Estimates, from a fitted model

# ML-estimated thermal conductivity [W/(m K)]; ML-estimated Debye characteristic temperature [K]; ML-estimated formation enthalpy [eV per atom]; ML-estimated volume modulus [GPa]; ML-estimated volume per atom V₀ [Å³ per atom]
CrCoSe3 (R-3) 2.24 275 -0.54 64 18.11
Ag12Sb4S13 0.322 127 -0.21 27.3 22.1
TmPO 4.42 354 -2.61 119 15.61
SrDy2RuO6 2.15 403 -2.97 151 13.00
CoBiP (Pbca) 6.0 348 -0.20 121 17.38
Ga0.96In0.04Se 10.1 209 -0.84 32.9 24.5
BaZrSe3 (barium zirconium selenide) 0.79 223 -1.89 61 27.6
Ca2Se4Ge 1.48 236 -1.41 38.1 27.6
Cs9BiS6 0.388 121 -1.21 15.6 39.5
Nd2O5 2.37 380 -2.79 133 13.62
NdSbTe2O (P4/nmm) 1.17 187 -1.51 48.2 26.2
K2InAgF6 1.36 254 -2.55 45.6 16.80
Zn0.4Mg0.6Se 3.78 259 -1.24 55 24.5
SrCaBiS3F (P4/nmm) 1.04 257 -2.01 51 23.0
Ca0.98Mn0.02CO3 2.78 504 -2.50 77 11.71
Zn4Cu5Te3S18 1.36 273 -0.35 42.1 20.9